A fitted model's guesses for materials that may not exist (not calculations):

We ran ML-r2SCAN meta-GGA on the crystalline Mo₃W–SiO₂ interface (remark: a learned potential made the glass; this method failed a lab check) and found that its WF_eff is 4.16 eV.